1. Zr₉Al₃NiPd₃ (P6₃/mmc): ML-r2SCAN predicted VBM–CBM gap 0.00 eV
2. a-Ta₀.₉Be₀.₁O₂.₃₅/GaN: ML-r2SCAN with hybrid band edges (remark: a learned potential made the glass; this method failed a lab check) band offset CBM(Ta₀.₉Be₀.₁O₂.₃₅) − CBM(GaN) 1.28 eV
3. Na₃Y₃NpS₈ (R-3m): ML-r2SCAN+rVV10 ΔE_f -2.07 eV per atom
4. GaAs₀.₈₁₂₅P₀.₁₈₇₅/Si₀.₃₇₅Ge₀.₆₂₅ heterostructure, strained to Ge (110): ML-HSE06 + SOC (remark: this method failed a lab check) band offset VBM(GaAs₀.₈₁₂₅P₀.₁₈₇₅) − VBM(Si₀.₃₇₅Ge₀.₆₂₅) -0.38 eV
5. amorphous Si76Y13Al11 oxynitride with 23% N: ML-r2SCAN (remark: a learned potential made the glass) per-atom formation energy -2.55 eV per atom
6. CrAl₁₄(101) surface (P4₂/mnm): ML-r2SCAN electron work function 4.18 eV
7. trigonal Si₃N₄(10-10)/CaTe(100) heterojunction, fit 2: ML-r2SCAN+rVV10 with HSE06 band edges band offset VBM(Si₃N₄) − VBM(CaTe) -2.05 eV
8. CaFeSbO₅ (C2/c): ML-r2SCAN (remark: without LO-TO splitting) ω_max(Γ) 809 cm⁻¹
9. Ba2La2YBi8PdRh6 (C2/m): ML-r2SCAN G-modulus 28.3 GPa
10. P63/mmc BaNiO3(11-20) on Fd-3m Si(110): ML-r2SCAN+rVV10 (remark: this method failed a lab check) work per unit area to separate the interface into two free surfaces 3.11 J/m²
11. In(101)/MgGa₂O₄(001): ML-r2SCAN+rVV10 with HSE06 band edges Schottky barrier height for electrons 1.15 eV
12. AuCo on an a-HfO₂ substrate: ML-r2SCAN (remark: a learned potential made the glass; this method failed a lab check) effective work function of the metal on the dielectric 4.68 eV
13. Ca₃AsN(100)/cubic LaAlO₃(110) heterojunction: ML-r2SCAN+rVV10 with HSE06 band edges band offset VBM(Ca₃AsN) − VBM(LaAlO₃) 4.25 eV
14. In₃Ga₄SiRu₈ (R-3m): ML-r2SCAN ΔE_f -0.20 eV per atom
15. a-(HfO₂)₀.₆₂₅(Sc₂O₃)₀.₁₃₆(SiO₂)₀.₂₃₉: ML-r2SCAN (remark: a learned potential made the glass) DC dielectric constant 15.2
16. monolayer HfSe2 on ZrSiS: ML-r2SCAN+rVV10 W_ad (unrelaxed) 0.27 J/m²